Estimates for ideal, clean interfaces

We ran ML-estimated r2SCAN+rVV10 on Al(100) (Fm-3m)/Si(111) (Fd-3m) (remark: this method failed a lab check: work of separation) and found that its work of separation is 2.19 J/m^2.
We ran ML-estimated r2SCAN+rVV10 on IrO2(100) (P42/mnm)/NbAu2(10-11) (P6/mmm) and found that its work of separation is 3.41 J/m^2.
We ran ML-estimated r2SCAN+rVV10 on CuS2(110) (Pa-3)/NbPd3(001) (I4/mmm) and found that its work of separation is 3.82 J/m^2.
When GaAs(100) (F-43m)/Na2S5(110) (Pnma) is calculated with ML-estimated r2SCAN+rVV10, the work of separation is 0.68 J/m^2.
When In(101) on IrO2(110) (rutile structure) is calculated with ML-estimated r2SCAN+rVV10 (remark: this method has passed no lab check, and failed one on pairs that react), the work of separation is 2.3 J/m^2.
We ran ML-estimated r2SCAN+rVV10 on PtTe(0001) (R-3m)/Sn(110) (I41/amd) and found that its work of separation is 0.7 J/m^2.
We ran ML-estimated r2SCAN+rVV10 on SrZrO3(010) (Pnma)/Ba2BiSbO6(01-12) (R-3) and found that its work of separation is 1.6 J/m^2.
We ran ML-estimated r2SCAN+rVV10 on Cd(10-10) (P63/mmc)/InGaN2(100) (Pmc21) [wurtzite (11-20)] (remark: this method failed a lab check: work of separation) and found that its work of separation is 1.61 J/m^2.
We ran ML-estimated r2SCAN+rVV10 on Fd-3m LaPt2(111) on P4/mmm CuAu(101) and found that its work of separation is 2.67 J/m^2.
We ran ML-estimated r2SCAN+rVV10 on ZnWO4(010) (P2/c)/PbSe(100) (Fm-3m) and found that its work of separation is 0.48 J/m^2.
We ran ML-estimated r2SCAN+rVV10 on Hf5Si3(10-10) (P63/mcm)/La2Hf2O7(110) (Fd-3m) (remark: this method failed a lab check: work of separation) and found that its work of separation is 1.34 J/m^2.
We ran ML-estimated r2SCAN+rVV10 on MgO(100) (Fm-3m)/K2Te(111) (Fm-3m) and found that its work of separation is 0.28 J/m^2.
We ran ML-estimated r2SCAN+rVV10 on ScPt3(110) (Pm-3m)/Zr5Te4(100) (I4/m) and found that its work of separation is 3.01 J/m^2.
When Nb3Au(110) (Pm-3n)/Sc4C3(110) (I-43d) is calculated with ML-estimated r2SCAN+rVV10 (remark: this method failed a lab check: work of separation), the work of separation is 3.16 J/m^2.
We ran ML-estimated r2SCAN+rVV10 on Ag(111) (Fm-3m)/SrP(10-10) (P-62m) (remark: this method failed a lab check: work of separation) and found that its work of separation is 1.34 J/m^2.
When Pnma TaVO5(100) on R-3m MgAl2Se4(0001) is calculated with ML-estimated r2SCAN+rVV10, the work of separation is 0.14 J/m^2.
We ran ML-estimated r2SCAN+rVV10 on SrSn(001) (Cmcm)/CrB(111) (Cmcm) and found that its work of separation is 1.78 J/m^2.
We ran ML-estimated r2SCAN+rVV10 on Th(110) (Fm-3m)/NbSe2(0001) (P63/mmc) and found that its work of separation is 2.2 J/m^2.
We ran ML-estimated r2SCAN+rVV10 on Ni(001)/Sr-terminated orthorhombic perovskite-type SrZrO3(010) (remark: this method failed a lab check: a work of adhesion's change between two substrates) and found that its work of separation is 1.45 J/m^2.
We ran ML-estimated r2SCAN+rVV10 on Y2C(0001) (R-3m)/SnSe(100) (Pnma) (remark: this method failed a lab check: work of separation) and found that its work of separation is 1.87 J/m^2.
We ran ML-estimated r2SCAN+rVV10 on Ce(001) on YVO4(100) (zircon structure) (remark: this method failed a lab check: a work of adhesion's change between two substrates) and found that its work of separation is 1.78 J/m^2.
When Fm-3m TiC(100) on R-3m Bi(01-15) is calculated with ML-estimated r2SCAN+rVV10, the work of separation is 0.85 J/m^2.
We ran ML-estimated r2SCAN+rVV10 on TaSb2(10-1) (C2/m)/Ta2C(01-11) (P-3m1) and found that its work of separation is 1.87 J/m^2.
We ran ML-estimated r2SCAN+rVV10 on Ru(0001)/anti-anatase-type Mo2N(101) (remark: this method has passed no lab check, and failed one on pairs that react) and found that its work of separation is 4.31 J/m^2.